Crystal	Method	Remark	Work of separation [J/m²]
InGaAs2(001) [zincblende (100)] with a ScPtSb(110) overlayer	ML-r2SCAN+rVV10	this method failed a lab check	1.30
Ag2SO4(001) with a Ti5Si4(001) overlayer	ML-r2SCAN+rVV10	this method failed a lab check	2.42
I4/m Nb5Se4(110) on F-43m CdS(110)	ML-r2SCAN+rVV10	this method failed a lab check	0.61
NbIr(101) with an YSe(100) overlayer	ML-r2SCAN+rVV10	this method failed a lab check	2.18
bcc W(100) with a Li(110) overlayer	ML-r2SCAN+rVV10	this method failed a lab check	2.45
PtS(001) with a SnO(001) overlayer	ML-r2SCAN+rVV10	this method failed a lab check	0.76
R32 Ni3Se2(10-11) on P63/mcm Ti5Si3(0001)	ML-r2SCAN+rVV10	this method failed a lab check	3.09
DyCl3(021) with a MgTe2(110) overlayer	ML-r2SCAN+rVV10	this method failed a lab check	0.33
P42/mnm MgF2(100) on I4/mmm Ba4Sb2O(001)	ML-r2SCAN+rVV10	this method failed a lab check	0.52
SrS(100) with a Ca2SiO4(110) overlayer	ML-r2SCAN+rVV10	this method failed a lab check	0.79
Fm-3m KCl(100) on P-4m2 InGaSb2(100) [zincblende (110)]	ML-r2SCAN+rVV10	this method failed a lab check	0.19
Sb2Se3(101) with a NbIr(110) overlayer, lattice match 2	ML-r2SCAN+rVV10	this method failed a lab check	2.67
PbS(100) with an Ag(110) overlayer	ML-r2SCAN+rVV10	this method failed a lab check	0.99
Fm-3m Rh2P(100) on Cmcm ZrGe2(021)	ML-r2SCAN+rVV10	this method failed a lab check	4.04
VN(100) with a BeS(110) overlayer	ML-r2SCAN+rVV10	this method failed a lab check	0.66
PbTe(100) with a Ti2AlC(0001) overlayer	ML-r2SCAN+rVV10	this method failed a lab check	2.74
Pmc21 ScAlN2(010) [wurtzite (10-10)] on Pm-3m SrZrO3(110), fit 2	ML-r2SCAN+rVV10	this method failed a lab check	1.83
R-3m Ca2AsI(10-14) on Pnma LaBO3(101)	ML-r2SCAN+rVV10	this method failed a lab check	0.92
P63mc AlN(11-20) on Pm-3m HoMg(110)	ML-r2SCAN+rVV10	this method failed a lab check	2.23
cubic C(110) with a Nb2Se3(10-1) overlayer	ML-r2SCAN+rVV10	this method failed a lab check	0.94
Cu(111) with a La2Pd2O5(110) overlayer, lattice match 4	ML-r2SCAN+rVV10	this method failed a lab check	1.53
Ca2Sn(100) with a Ti3Al(10-10) overlayer, lattice match 2	ML-r2SCAN+rVV10	this method failed a lab check	1.77
P-4m2 InGaP2(112) [zincblende (110)] on Fm-3m BaF2(110)	ML-r2SCAN+rVV10	this method failed a lab check	0.69
ZnTe(110) with a BaBr2(001) overlayer	ML-r2SCAN+rVV10	this method failed a lab check	0.28